Learned estimates of DFT results (not calculations):

Formula & Space group & Method & Interband ε$_{2}$ at 5 eV \\
\hline
AgMoF & P3m1 & ML-r²SCAN & 5.09 \\
Ba7 Hf4 Ti1 Y1 Zn7 & C2/m & ML-r²SCAN & 3.94 \\